# ML estimates for materials that may not exist (not simulated directly)

compound; space group; method; result
K2 S3 Sb1 Se2 V1; Ama2; ML-r2SCAN+rVV10; effective mass of holes in the c direction 4 mₑ
Ir10 Nb2 W3 Zn5; P4/mmm; ML-r²SCAN; absorption cross section per particle volume (C_abs/V) for a small sphere immersed in water, 400 to 700 nm 10 μm²/μm³
Ag1 Co1 Os1 Ru1 Sc1 W1; P4/mmm; ML-r²SCAN; daylight transmission at 10 nm thickness 14 %
ZrTaMnRu; P4mm; ML-r²SCAN; Fermi velocity vF (rms) 5.8 ×10⁵ m/s